These calculated values have been blurred a little, so none is exact.

As for the ZrVSi/AlGaN2(0001) interface (remark: this method failed its lab check), the barrier height ΦBp with approximate r2SCAN with HSE06 band edges comes out at 3.3 eV.
Checked the approximate r2SCAN+rVV10 with HSE06 band edges barrier height ΦBp for the hexagonal Nb2AlC(0001)/tetragonal Cu2ZnGeSe4(101) interface (remark: this method failed a lab check: a barrier's change between two metals on one substrate) and got 0.94 eV.
Approximate r2SCAN with HSE06 band edges barrier height ΦBp for the PtGa2/CdS(10-10) interface (remark: this method failed a lab check: a barrier's change between two contacts on one III–V crystal; this method failed a lab check: a barrier's change between two nitrides or other such compounds on Si or Ge): 1.8 eV.
Turning to the ErS/InGaP2(001) interface (remark: this method failed its lab check; 4f levels left out), the approximate r2SCAN with HSE06 band edges barrier height ΦBp amounts to 0.85 eV.
According to approximate r2SCAN with HSE06 band edges, the barrier height ΦBp for the ScNi2/Ge(100) interface (remark: this method failed its lab check) equals 0.38 eV.
This section concerns Ni3Ge on Ge(001), whose barrier height ΦBp in approximate r2SCAN with HSE06 band edges is about 0.4 eV.
The barrier height ΦBp obtained with approximate r2SCAN with HSE06 band edges for the VGe2/InAlAs2(110) interface (remark: this method failed its lab check) is about 0.82 eV.
